# Properties predicted by machine learning for materials that may not exist (not first-principles results)

ML-DFT (r2SCAN) gives Bi2S6O21 (#2) an ionic contribution to the dielectric constant of 9.6.